{"formula": "Ni6MnSb", "sg": "P-6m2", "xc": "ML-r²SCAN", "average sound velocity [km/s]": 3.15}
{"formula": "CaCrS3", "sg": "P42/mnm", "xc": "ML-r²SCAN+rVV10", "average sound velocity [km/s]": 2.74}
{"formula": "Sr2Si3O8", "sg": "P21", "xc": "ML-r²SCAN", "average sound velocity [km/s]": 3.83}
{"formula": "Sn3V3TlCsO16", "sg": "P-1", "xc": "ML-r²SCAN", "average sound velocity [km/s]": 2.45}
{"formula": "PbSe2 (lead diselenide)", "sg": "P4/nmm", "xc": "ML-r²SCAN", "average sound velocity [km/s]": 1.52}
{"formula": "GaVPd2", "sg": "Fm-3m", "xc": "ML-r²SCAN", "average sound velocity [km/s]": 2.09}
{"formula": "Ba3Eu2ScCoBi5", "sg": "Cmcm", "xc": "ML-r²SCAN+rVV10", "average sound velocity [km/s]": 1.82}
{"formula": "Ru3PdSc2", "sg": "I4/mmm", "xc": "ML-r²SCAN", "average sound velocity [km/s]": 3.29}
{"formula": "Ba6Sn6Te6Pd7", "sg": "C2/m", "xc": "ML-r²SCAN+rVV10", "average sound velocity [km/s]": 1.95}
{"formula": "PbSr2Bi2O7", "sg": "I4/mmm", "xc": "ML-r²SCAN", "average sound velocity [km/s]": 2.63}
{"formula": "Rh3La2Sb5", "sg": "Ibam", "xc": "ML-r²SCAN", "average sound velocity [km/s]": 2.45}
{"formula": "W4SrO12", "sg": "Im-3m", "xc": "ML-r²SCAN", "average sound velocity [km/s]": 4.77}
{"formula": "In2ZnRhLa", "sg": "I-4m2", "xc": "ML-r²SCAN", "average sound velocity [km/s]": 1.56}
{"formula": "Y7ZrZn2SiNi2", "sg": "P2/m", "xc": "ML-r²SCAN", "average sound velocity [km/s]": 2.70}
{"formula": "PdCa2Ge3", "sg": "Fmmm", "xc": "ML-r²SCAN", "average sound velocity [km/s]": 3.08}
{"formula": "Pt4Cu2ZrHf2Lu3", "sg": "P4mm", "xc": "ML-r²SCAN", "average sound velocity [km/s]": 2.07}
{"formula": "ErCoSn", "sg": "Pnma", "xc": "ML-r²SCAN", "average sound velocity [km/s]": 2.59}
{"formula": "Mn4Ho8Sr5S21", "sg": "I4/m", "xc": "ML-r²SCAN+U", "average sound velocity [km/s]": 2.82}
{"formula": "Ru2YSc2", "sg": "C2/c", "xc": "ML-r²SCAN", "average sound velocity [km/s]": 2.58}
{"formula": "Cu4HfY", "sg": "P4/mmm", "xc": "ML-r²SCAN", "average sound velocity [km/s]": 2.47}
{"formula": "Pt5Ge2", "sg": "P4/mmm", "xc": "ML-r²SCAN", "average sound velocity [km/s]": 2.23}
{"formula": "LaZr5Ir2", "sg": "Immm", "xc": "ML-r²SCAN", "average sound velocity [km/s]": 2.30}
{"formula": "ScAsBi2O6", "sg": "R3", "xc": "ML-r²SCAN+U", "average sound velocity [km/s]": 2.07}
{"formula": "Na14Mn2O9", "sg": "P-3", "xc": "ML-r²SCAN+U", "average sound velocity [km/s]": 3.90}
{"formula": "Ba2AgZnOs2", "sg": "P-6m2", "xc": "ML-r²SCAN", "average sound velocity [km/s]": 1.75}
{"formula": "CoMoP", "sg": "P-62m", "xc": "ML-r²SCAN", "average sound velocity [km/s]": 4.46}
{"formula": "In4Cs", "sg": "I4/mmm", "xc": "ML-r²SCAN", "average sound velocity [km/s]": 1.79}
{"formula": "Pd15CuZn12Hf2", "sg": "P4/mmm", "xc": "ML-r²SCAN", "average sound velocity [km/s]": 2.47}
{"formula": "Hf5Bi4", "sg": "I4/m", "xc": "ML-r²SCAN+rVV10", "average sound velocity [km/s]": 1.64}
{"formula": "Pd3MoGa3VAl12", "sg": "R3", "xc": "ML-r²SCAN", "average sound velocity [km/s]": 3.82}
{"formula": "PdSc4PSe2", "sg": "P2/m", "xc": "ML-r²SCAN", "average sound velocity [km/s]": 3.34}
{"formula": "Hf2ZnS4", "sg": "C2/m", "xc": "ML-r²SCAN", "average sound velocity [km/s]": 2.45}